Read every value below as a machine-learned estimate of what the stated method would give, not as a calculation or measurement. Some random noise has been added.

Here the association energy for neutral defects (positive if bound) for a defect pair of W-site Sn and a Zn interstitial defect in tungstenite (WS₂) (P6₃/mmc, hexagonal) is given by ML-predicted HSE06 as 1.4 eV.
For reference, the ML-predicted r2SCAN+rVV10 work of adhesion (energy per area to part the interface into relaxed surfaces, leaving the impurity where the energy is lower) for the Au (111)/rock salt-type TiN (001) interface with 1.3e15 atoms/cm² of Mn (remark: this method has passed no lab check, and failed one on pairs that react) is 3.49 J/m2.
The ML-predicted HSE06 result for the interstitial trapping energy (energy before capture minus energy after, neutral charge states throughout) of the defect in diamond cubic Si (Fd-3m, cubic) made by adding an interstitial W atom to the SbV cluster is about 3.04 eV.
ML-predicted r2SCAN puts the work of adhesion (energy per area to part the interface into relaxed surfaces, leaving the impurity where the energy is lower) for a film of Ag (111) on SiO₂ (101) (α-cristobalite type) with H impurities at 7.3e14 cm⁻² at the interface (remark: not checked against measurements) at 0.0 J/m2.
Evaluating the segregation energy (final minus initial energy as the dopant leaves the semiconductor interior for the best interface site) for Se occupying one Si site at the interface of Si (111) with an overlayer of IrGe (remark: an idealized interface) with ML-predicted r2SCAN gives -1.0 eV.
The solute segregation energy (energy with the dopant at its preferred interface site less that with it in the semiconductor) for an interstitial Ti atom at an interface site in the Y₀.₈Al₀.₂O₁.₅/Si (001) stack (remark: an idealized interface; a learned potential made the glass), according to ML-predicted r2SCAN, is about -0.9 eV.
Using ML-predicted r2SCAN, we find that the interface segregation energy (referenced to the dopant inside the semiconductor, negative if the best interface site attracts it) for an interstitial C atom at the Zr₂Si (relaxed from COD 2310931)/SiGe (001) interface (remark: an idealized interface) is about -3.3 eV.
ML-predicted HSE06 | an extra N atom between lattice sites trapped by the SV complex in Ge (germanium) | trapping energy (energy released when the neutral cluster binds one more neutral interstitial) | 3.3 eV
For a defect pair of a germanium substitutional on zinc and interstitial vanadium in cubic zinc sulfide, the ML-predicted HSE06 E_bind (neutral pair from neutral constituents, isolated defects minus complex) is 2.7 eV.
The ML-predicted r2SCAN+rVV10 prediction for the relaxed work of separation (impurity left on the energetically preferred surface) of the TiN (001)/caesium chloride-type RuSi (110) boundary decorated with C impurities at 8.4e14 cm⁻² (remark: this method has passed no lab check, and failed one on pairs that react) is 2.4 J/m2.
At the ML-predicted r2SCAN level, the work of adhesion (energy per area to part the interface into relaxed surfaces, leaving the impurity where the energy is lower) for CrB-type VB (111) coated with Re (0001), with 11.4 C atoms per square nanometre at the boundary (remark: not checked against measurements) is 4.2 J/m2.
When the Oᵢ-Naᵢ complex in quartz (SiO₂) (P3₂21) is treated with ML-predicted HSE06, the complex binding energy (neutral pair from neutral constituents, > 0 is attractive) is 3.6 eV.
Our ML-predicted r2SCAN estimate of the segregation energy (minimum dopant energy over interface sites minus its energy within the semiconductor) for Sb on a host lattice site at the interface between RuO₂ and Si (110) (remark: an idealized interface) is about -0.2 eV.
